Every entry in this file is a machine-learned estimate of what the listed functional would return, not a calculated or measured result. Some random noise has been added.

The binding energy (cost of moving the two defects far apart, all species neutral) that ML-estimated HSE06 assigns to N on a host lattice site immediately neighbouring substitutional Zr in C is about 2.7 eV.
For the 1NN complex of an adsorbed vanadium atom with substitutional N on the Se site in monolayer MoSe2 (remark: all defects neutral), the ML-estimated HSE06 pairwise binding energy is 1.9 eV.
ML-estimated HSE06 puts the neutral-state binding energy for a complex of an extra Zr atom between lattice sites and one Ba atom in place of a host Ce atom at nearest-neighbour separation in CeO2 (Fm-3m) at 3.6 eV.
The value we adopt for the ML-estimated HSE06 binding energy (cost of moving the two defects far apart, all species neutral) of Ti on the C sublattice next to one Ti atom in place of a host C atom in diamond is 1.2 eV.
The short answer is that the ML-estimated HSE06 pairing energy (isolated neutral defects minus neutral pair, positive if bound) for the nearest-neighbour configuration of Te substituting for O and a single La atom replacing Zr in monoclinic ZrO2 is about 1.86 eV.
For the pairing energy (isolated neutral defects minus neutral pair, positive if bound) for the 1NN complex of C on the As sublattice with a single Na interstitial in AlAs, the ML-estimated HSE06 value is about 1.5 eV.
Note on Ni on the Zn sublattice and an extra N atom between lattice sites side by side in zinc-blende ZnS: neutral complex binding energy with ML-estimated HSE06 is 3.36 eV.
We consider the nearest-neighbour configuration of an interstitial Hf atom and an extra Ti atom between lattice sites in fluorite CeO2 (remark: all defects neutral), for which the ML-estimated HSE06 defect-defect binding energy is -0.1 eV.
For reference, the ML-estimated HSE06 defect-pair binding energy (all species neutral, positive for attraction) for one Zr atom in place of a host Zn atom paired with the Si-on-Zn substitution at nearest-neighbour distance in ZnTe is about 0.7 eV.
At the ML-estimated HSE06 level, the neutral-pair binding energy (positive when the pair is more stable than its separate neutral parts) for Sn substituting for Cd immediately neighbouring the Bi_Te substitutional defect in CdTe is 1.85 eV.
The ML-estimated HSE06 pair binding energy (neutral charge states, negative if unbound) for the Bi-on-Zn substitution with Al at a site normally held by Zn as its nearest neighbour in zinc-blende ZnSe is 1.0 eV.
The ML-estimated HSE06 data give the pair binding energy (energy of the isolated neutral defects minus that of the neutral pair) for the nearest-neighbour pair of the Au interstitial and Br on the O sublattice in crystalline InGaZnO4, with Ga and Zn ordered in rows as 0.9 eV.
With exchange and correlation described by ML-estimated HSE06, the neutral-pair binding energy (positive when the pair is more stable than its separate neutral parts) for a complex of substitutional O on the Se site and the O_i defect at nearest-neighbour separation in WSe2 (P63/mmc) is -0.5 eV.
